Within ML-r²SCAN, hexagonal NaNb2CS2 (P6_3/mmc, #194) is found to have a bulk resistivity at room temperature of 71 micro-ohm cm.
Within ML-r²SCAN, rhombohedral Zr2CN (R-3m, #166) is found to have a bulk resistivity at room temperature of 12.8 micro-ohm cm.
orthorhombic Er3InC (Cmmm, #65) was studied in ML-r²SCAN, where its bulk resistivity at room temperature equals 73 micro-ohm cm.
Within ML-r²SCAN, monoclinic AgAu8Ge2 (C2/m, #12) is found to have a bulk resistivity at room temperature of 22.2 micro-ohm cm.
Within ML-r²SCAN, hexagonal PrPdIn (P-62m, #189) is found to have a bulk resistivity at room temperature of 71 micro-ohm cm.
Within ML-r²SCAN, orthorhombic Sc7Pd2Te2 (Imm2, #44) is found to have a bulk resistivity at room temperature of 130 micro-ohm cm.
cubic thallium monosulfide (TlS) (Fm-3m, #225) was studied in ML-r²SCAN, where its bulk resistivity at room temperature equals 33.9 micro-ohm cm.
Y4Mg6AgRh6 (Cmmm) was studied in ML-r²SCAN, where its bulk resistivity at room temperature equals 16.7 micro-ohm cm.
tetragonal Nb2Si2Pt3 (P4/mbm, #127) was studied in ML-r²SCAN, where its bulk resistivity at room temperature equals 66 micro-ohm cm.
cubic Sc6ReTcN8 (Pm-3m, #221) was studied in ML-r²SCAN, where its bulk resistivity at room temperature equals 40.5 micro-ohm cm.
hexagonal TbMnGe (P6_3/mmc, #194) was studied in ML-r²SCAN, where its bulk resistivity at room temperature equals 83 micro-ohm cm.
Within ML-r²SCAN, tetragonal CaFeN (P4_2/mmc, #131) is found to have a bulk resistivity at room temperature of 20.2 micro-ohm cm.
monoclinic Np3Sc12PaC14 (C2/m, #12) was studied in ML-r²SCAN, where its bulk resistivity at room temperature equals 129 micro-ohm cm.
Within ML-PBEsol, monoclinic Ir5InAs (P2/m, #10) is found to have a bulk resistivity at room temperature of 24.3 micro-ohm cm.
tetragonal V2RhIr (P4/mmm, #123) was studied in ML-PBEsol, where its bulk resistivity at room temperature equals 16.1 micro-ohm cm.
tetragonal CuAg5SnSbPt6 (P4mm, #99) was studied in ML-r²SCAN, where its bulk resistivity at room temperature equals 7.5 micro-ohm cm.
Within ML-r²SCAN, tetragonal Zr4InSn (P4/mcc, #124) is found to have a bulk resistivity at room temperature of 48 micro-ohm cm.
Within ML-PBEsol + spin-orbit coupling, cubic Ba9Al4Co8Ir12 (I-43m, #217) is found to have a bulk resistivity at room temperature of 154 micro-ohm cm.
tetragonal CoPt6Al (P4/mmm, #123) was studied in ML-PBEsol, where its bulk resistivity at room temperature equals 19.4 micro-ohm cm.
tetragonal Y2AlFe5Co14 (P4mm, #99) was studied in ML-PBEsol, where its bulk resistivity at room temperature equals 19.3 micro-ohm cm.
rhombohedral MgGe (R3m, #160) was studied in ML-r²SCAN, where its bulk resistivity at room temperature equals 45.4 micro-ohm cm.
Within ML-r²SCAN, Hf6OBr2 (Pnnm) is found to have a bulk resistivity at room temperature of 107 micro-ohm cm.
Within ML-PBEsol + spin-orbit coupling, NaCl-type thorium monoarsenide is found to have a bulk resistivity at room temperature of 14.8 micro-ohm cm.
Within ML-PBEsol + spin-orbit coupling, hexagonal RbHgAs (P6_3/mmc, #194) is found to have a bulk resistivity at room temperature of 68 micro-ohm cm.
monoclinic Cr2RuS5 (Cc, #9) was studied in ML-r²SCAN, where its bulk resistivity at room temperature equals 126 micro-ohm cm.
Within ML-r²SCAN, Mn9Se8 (P-4m2) is found to have a bulk resistivity at room temperature of 106 micro-ohm cm.
Within ML-r²SCAN, trigonal RbGa4Ge (P-3m1, #164) is found to have a bulk resistivity at room temperature of 38.3 micro-ohm cm.
Within ML-r²SCAN, HfZr2Pt9 (P4/mmm) is found to have a bulk resistivity at room temperature of 14.4 micro-ohm cm.
Within ML-PBEsol, MnCuNi6 (P4/mmm) is found to have a bulk resistivity at room temperature of 4.51 micro-ohm cm.
Tm2NiSn6 (Cmmm) was studied in ML-r²SCAN, where its bulk resistivity at room temperature equals 16.8 micro-ohm cm.
Within ML-r²SCAN, trigonal Mg2Ag10PtAu2 (P3m1, #156) is found to have a bulk resistivity at room temperature of 5.0 micro-ohm cm.
Within ML-r²SCAN, orthorhombic Ti2VAl (Cmcm, #63) is found to have a bulk resistivity at room temperature of 86 micro-ohm cm.